# Learned estimates of DFT results (not first-principles results)

Na6ZnTe4 (P63mc)
functional: ML-r2SCAN
electronic dielectric permittivity ε$_{el}$ (r2SCAN meta-GGA): 4.6

tetragonal Tl$_{3}$GaO$_{4}$ (112) surface (I-42m, no. 121)
functional: ML-r2SCAN+rVV10
specific surface energy: 0.5 J/m²

tetragonal CuTiO$_{3}$ (P4mm, no. 99), neutral Cu vacancy defect, Cu-rich
functional: ML-r2SCAN
defect formation energy: 1.9 eV

non-crystalline ScO$_{0.543}$N$_{0.638}$
functional: ML-r2SCAN+rVV10
remark: a learned potential made the glass
formation energy per atom: -2.6 eV atom⁻¹